1. ScTi2Cu6 (R-3m): ML-r²SCAN E_f -0.10 eV/atom
2. Ba14 Ge3 I2 N7 Sn3 (P1, No. 1): ML-r2SCAN+rVV10 E_f -0.94 eV/atom
3. Br1 Cl1 F2 I2 La2 (P2_12_12_1, No. 19): ML-r2SCAN+rVV10 E_f -2.98 eV/atom
4. Ag3 Au2 Mo3 Nb4 Sc5 (P2_1/m, No. 11): ML-r²SCAN E_f -0.24 eV/atom